Estimates, from a fitted model

Each compound, then its ML-estimated lattice constant a [Å]
In2N3 (space group P4/mbm, no. 127), 8.59
InNi2AsO6 (space group R3, no. 146), 5.320
Ni0.6Zn0.4 (space group Fm-3m, no. 225), 4.007
TlCrOAsO4Cl (space group P4/nmm, no. 129), 6.66
Mn4P0.78N1.82 (space group I-43d, no. 220), 5.017
Ba2AgReSe6 (space group Fm-3m, no. 225), 9.37
ZnBi2O4 (space group P4/ncc), 8.76
Mn2.4472V0.2128Rh5B2 (space group P4/mbm, no. 127), 9.57
TaMn4SiB2 (space group I4/mcm), 5.400
Ta3.23Nb1.77Si3 (space group I4/mcm, no. 140), 6.81
ZrAlPd4 (space group P6/mmm), 5.065
Ga4P3 (space group Ia-3d, no. 230), 9.42
Ni0.05Sn0.95B2 (space group P6/mmm), 4.854
Nd0.95Gd0.05AlO3 (space group R-3c, no. 167), 5.712
La10Al3Co (space group P6_3/mmc, no. 194), 9.78
Zn(BeN)2 (space group P-3m1), 2.934